Estimated by a model fitted to DFT

Formula	Space group	System	Functional	Remark	Result
HfO2	Pca21	nearest-neighbour configuration of the Ti_Hf substitutional defect and one Co atom in an interstitial position	ML-estimated HSE06	-	binding energy of the pair in charge state +4 0.33 eV
HfZrO4	Pc	single S atom replacing O and a vacant O site on neighbouring sites, an ordered alloy	surrogate HSE06	-	Fermi-level-dependent binding energy at mid-gap 1.11 eV
monoclinic ZrO2	-	yttrium in place of one zirconium atom paired with a copper atom at an interstitial site	ML-HSE06	shallow levels aren't counted	thermodynamic charge transition level (0/-2) from the valence band 4.76 eV
diamond cubic Si	Fd-3m	nitrogen atom at an interstitial site beside a fluorine interstitial	ML-estimated HSE06	-	neutral complex dissociation energy 2.43 eV